None of the values below was calculated or measured; each is a machine-learned estimate of what the named method would yield. Some random noise has been added.

We consider carbon occupying one Ge site at the interface of Ta on Ge(001) (remark: an idealized interface), for which the ML-DFT (r2SCAN) interface segregation energy (lowest-energy interface site minus semiconductor bulk site) is about -1.6 eV.
Our ML-hybrid DFT (HSE06) estimate of the binding energy for neutral pair from neutral constituents (energy cost of separating the pair) for Ag in an interstitial position neighboring Ru in an interstitial position in bixbyite In2O3 (Ia-3) is -0.6 eV.
At the ML-DFT (r2SCAN) level, the relaxed work of separation (impurity left on the energetically preferred surface) for the Cd(0001)/B-terminated aluminium diboride-structured ZrB$_{2}$(0001) stack with 3.8e14 atoms/cm² of nitrogen between the layers (remark: not checked against measurements) is about 0.6 J m-2.
We consider the zinc-on-Ge substitution at an interface site in the Ca$_{5}$Ge$_{3}$/Ge(001) stack (remark: an idealized interface), for which the ML-DFT (r2SCAN) segregation energy (dopant energy at the best interface site minus that inside the semiconductor) is -1.2 eV.
Applied to MoTe$_{2}$ monolayer in which a vacancy on the Te sublattice has captured the cobalt adatom, ML-hybrid DFT (HSE06) gives the complex binding energy (sum of the two neutral formation energies minus that of the neutral pair) as 1.4 eV.
Based on ML-hybrid DFT (HSE06), the binding energy (positive if they attract) (between neutral defects) for Na on Ge's site next to interstitial W in zinc-blende SiGe (F-43m, an ordered alloy) is estimated at 2.29 eV.
The ML-hybrid DFT (HSE06) stepwise interstitial binding energy for the vacancy-dopant cluster AlV in diamond-cubic germanium (Fd-3m) after capturing titanium at an interstitial site (remark: all defects neutral) is 2.7 eV.
Method: ML-hybrid DFT (HSE06); property: full dissociation energy (cost of separating the cluster into a vacancy and individual dopants, all neutral); structure: the AlNV cluster in diamond cubic Si (Fd-3m); value: about 3.9 eV.
Going by ML-DFT (r2SCAN), the solute segregation energy (energy with the dopant at its preferred interface site less that with it in the semiconductor) for interstitial chlorine at the Pb/Si(110) interface (remark: an idealized interface) should be about -2.7 eV.
This section concerns Au(111) on α-MoB-structured WB(112) with boron at a dose of 6.1e14 cm^-2 trapped beneath the film (remark: this method has passed no lab check, and failed one on pairs that react), whose impurity-modified work of separation in ML-r²SCAN+rVV10 is 2.72 J m-2.
